Machine-learning estimates, not calculations

titanium carbide (001) covered by vanadium(110) | ML-r2SCAN+rVV10 (remark: this method has passed no lab check, and failed one on pairs that react) | work of separation 4.3 J/m²
P-6m2 ZrTe(10-10) on Pna21 BiInO3(110) | ML-r2SCAN+rVV10 (remark: this method failed a lab check: work of separation) | work of separation 0.4 J/m²
Rh(001) on LiCl(110) (rock salt structure) | ML-r2SCAN+rVV10 (remark: this method failed a lab check: a work of adhesion's change between two substrates) | work of separation 0.8 J/m²
Cr₅B₃(101) on top of lanthanum oxyfluoride (100) | ML-r2SCAN+rVV10 (remark: this method failed a lab check: work of separation) | work of separation 1.6 J/m²
titanium aluminum carbide 312 (0001) on top of zirconium monosilicide (010) | ML-r2SCAN+rVV10 | work of separation 4.1 J/m²
Nb₃Au(110) on top of trinickel diselenide (011̄2) | ML-r2SCAN+rVV10 | work of separation 3.6 J/m²
iridium(110) on top of LaCuO₃(101̄4) | ML-r2SCAN+rVV10 | work of separation 3.2 J/m²
Ta₂Se(001) on top of CaMg₂Bi₂(0001) | ML-r2SCAN+rVV10 (remark: this method failed a lab check: work of separation) | work of separation 0.5 J/m²